Estimates for ideal, clean interfaces

Q: What does estimated r2SCAN+rVV10 give for P213 PdGa(100) on Im-3m Nb(110)?
A: The work of separation is 3.32 J/m2.

Q: What does estimated r2SCAN+rVV10 give for P6<sub>3</sub>/mmc PtSn(10-10)/P6<sub>3</sub>mc CdS(10-10) (remark: this method failed a lab check: work of separation)?
A: The work of separation is 0.72 J/m2.

Task: estimate the estimated r2SCAN+rVV10 result for R-3m BaGeF6(11-20) on P63mc BeO(11-20).
Answer: work of separation 0.42 J/m2

Q: What does estimated r2SCAN+rVV10 give for Im-3m Mo(110) on R3m BaTiO3(11-20) (remark: this method failed a lab check: work of separation)?
A: The work of separation is 1.77 J/m2.

Task: estimate the estimated r2SCAN+rVV10 result for C2/m NbTe2(20-1) on Im-3m V(110).
Answer: work of separation 2.08 J/m2

Q: What does estimated r2SCAN+rVV10 give for P6/mmm BaAg<sub>5</sub>(0001)/P6<sub>3</sub>/mcm Ta<sub>5</sub>N<sub>6</sub>(0001)?
A: The work of separation is 1.95 J/m2.

Q: What does estimated r2SCAN+rVV10 give for Cmcm FeAl<sub>6</sub>(001)/R3m MoS<sub>2</sub>(0001) (remark: this method failed a lab check: work of separation)?
A: The work of separation is 0.66 J/m2.

Q: What does estimated r2SCAN+rVV10 give for Fm-3m HfB<sub>12</sub>(100)/Pnma Ir<sub>2</sub>Si(001)?
A: The work of separation is 4.01 J/m2.

Q: What does estimated r2SCAN+rVV10 give for P6<sub>3</sub>/mmc Lu(0001)/I4/mcm CoSn<sub>2</sub>(101)?
A: The work of separation is 2.82 J/m2.

Q: What does estimated r2SCAN+rVV10 give for I4/mmm NbPd<sub>3</sub>(112)/P6<sub>3</sub>/mmc Tl(10-10)?
A: The work of separation is 1.96 J/m2.

Q: What does estimated r2SCAN+rVV10 give for Cmce Ga(100)/P-3m1 CaMg<sub>2</sub>As<sub>2</sub>(0001) (remark: this method failed a lab check: work of separation)?
A: The work of separation is 1.01 J/m2.

Task: estimate the estimated r2SCAN+rVV10 result for Pm-3m TbHg(110)/P6<sub>3</sub>/mmc Ru<sub>2</sub>B<sub>3</sub>(10-10).
Answer: work of separation 3.26 J/m2